Estimates from a network trained on simulations for known or invented materials (not first-principles results).

With ML-r2SCAN+rVV10, we obtain for the Sb (0001)/W2C (101) interface (remark: this method failed a lab check) an interfacial cleavage energy of 1.80 J m⁻².

With ML-r2SCAN+rVV10, we obtain for the Pt (001)/MoN (10−10) interface (remark: this method failed a lab check) an interfacial cleavage energy of 3.27 J m⁻².

With ML-r2SCAN+rVV10, we obtain for Cu(001) on Sr-ended SrHfO3(101) (orthorhombic perovskite structure) (remark: this method failed a lab check) an interfacial cleavage energy of 1.09 J m⁻².

With ML-r2SCAN+rVV10, we obtain for TiN(001) on WO2(100) (tugarinovite structure) (remark: this method failed a lab check) an interfacial cleavage energy of 1.64 J m⁻².

With ML-r2SCAN+rVV10, we obtain for Ag(111) on C-ended MoC(0001) (tungsten carbide structure) (remark: this method failed a lab check) an interfacial cleavage energy of 2.71 J m⁻².

With ML-r2SCAN+rVV10, we obtain for Pb(111) on Sr-ended SrMoO3(001) (cubic perovskite structure) (remark: this method failed a lab check) an interfacial cleavage energy of 0.77 J m⁻².

With ML-r2SCAN+rVV10, we obtain for the Sb (0001)/V2C (110) interface (remark: this method failed a lab check) an interfacial cleavage energy of 2.35 J m⁻².

Calculations on Cu3Au(111) on MoN-ended MoN(11−20) (δ-MoN structure) with ML-r2SCAN+rVV10 (remark: this method failed a lab check) yield an interfacial cleavage energy of 2.73 J m⁻².

With ML-r2SCAN+rVV10, we obtain for the Pd (111)/MoSi2 (101) interface (remark: this method failed a lab check) an interfacial cleavage energy of 4.34 J m⁻².

Calculations on the CuPd (110)/Hf-terminated SrHfO3 (010) interface with ML-r2SCAN+rVV10 (remark: this method failed a lab check) yield an interfacial cleavage energy of 1.41 J m⁻².

Calculations on Zn(0001) on Ti-ended PbTiO3(100) (tetragonal perovskite structure) with ML-r2SCAN+rVV10 (remark: this method failed a lab check) yield an interfacial cleavage energy of 0.71 J m⁻².

With ML-r2SCAN+rVV10, we obtain for Al(111) on ZrN(110) (rock salt structure) (remark: this method failed a lab check) an interfacial cleavage energy of 2.74 J m⁻².

With ML-r2SCAN+rVV10, we obtain for the Pt3Sn (111)/baddeleyite-structured HfO2 (001) interface (remark: this method failed a lab check) an interfacial cleavage energy of 1.14 J m⁻².

Calculations on the Co (0001)/MoC (10−10) interface with ML-r2SCAN+rVV10 (remark: this method failed a lab check) yield an interfacial cleavage energy of 4.81 J m⁻².

Calculations on TiAl(101) on MgGa2O4(001) (spinel structure) with ML-r2SCAN+rVV10 (remark: this method failed a lab check) yield an interfacial cleavage energy of 1.31 J m⁻².

Calculations on the CuAu (101)/LaAlO3 (10−14) interface with ML-r2SCAN+rVV10 (remark: this method failed a lab check) yield an interfacial cleavage energy of 1.01 J m⁻².

With ML-r2SCAN+rVV10, we obtain for TiN(001) on Sc-ended ScB2(11−21) (aluminium diboride structure) (remark: this method failed a lab check) an interfacial cleavage energy of 1.59 J m⁻².

Calculations on the Mo (110)/Pt-terminated PtCoO2 (0001) interface with ML-r2SCAN+rVV10 (remark: this method failed a lab check) yield an interfacial cleavage energy of 6.32 J m⁻².

Calculations on the Ga (010)/β-gallia-structured Al2O3 (100) interface with ML-r2SCAN+rVV10 (remark: this method failed a lab check) yield an interfacial cleavage energy of 0.29 J m⁻².

Calculations on the Hf (0001)/Ta2C (01−11) interface with ML-r2SCAN+rVV10 (remark: this method failed a lab check) yield an interfacial cleavage energy of 4.26 J m⁻².

With ML-r2SCAN+rVV10, we obtain for the Mo (110)/TiO2-terminated SrTiO3 (001) interface (remark: this method failed a lab check) an interfacial cleavage energy of 2.22 J m⁻².

With ML-r2SCAN+rVV10, we obtain for the Sb (0001)/Ti5Si3 (10−10) interface (remark: this method failed a lab check) an interfacial cleavage energy of 1.42 J m⁻².

Calculations on Os(0001) on Pd2Si(10−11) (Fe2P structure) with ML-r2SCAN+rVV10 (remark: this method failed a lab check) yield an interfacial cleavage energy of 3.51 J m⁻².

With ML-r2SCAN+rVV10, we obtain for the Ga (010)/WO3 (001) interface (remark: this method failed a lab check) an interfacial cleavage energy of 0.84 J m⁻².

With ML-r2SCAN+rVV10, we obtain for the Os (0001)/B-terminated ZrB2 (0001) interface (remark: this method failed a lab check) an interfacial cleavage energy of 5.48 J m⁻².

Calculations on CuZn(110) on MgWO4(010) (wolframite structure) with ML-r2SCAN+rVV10 (remark: this method failed a lab check) yield an interfacial cleavage energy of 0.54 J m⁻².

With ML-r2SCAN+rVV10, we obtain for NiAl(110) on ZnO(10−10) (wurtzite structure) (remark: this method failed a lab check) an interfacial cleavage energy of 1.67 J m⁻².

With ML-r2SCAN+rVV10, we obtain for Rh(001) on LaInO3(001) (orthorhombic perovskite structure) (remark: this method failed a lab check) an interfacial cleavage energy of 2.17 J m⁻².

Calculations on the Pb (111)/Sr-terminated SrSnO3 (010) interface with ML-r2SCAN+rVV10 (remark: this method failed a lab check) yield an interfacial cleavage energy of 0.52 J m⁻².

With ML-r2SCAN+rVV10, we obtain for the Sc (0001)/C49-structured TiSi2 (111) interface (remark: this method failed a lab check) an interfacial cleavage energy of 3.41 J m⁻².

With ML-r2SCAN+rVV10, we obtain for the Ag (111)/GaN (11−20) interface (remark: this method failed a lab check) an interfacial cleavage energy of 1.24 J m⁻².

With ML-r2SCAN+rVV10, we obtain for the Os (0001)/Sc2O3 (110) interface (remark: this method failed a lab check) an interfacial cleavage energy of 1.53 J m⁻².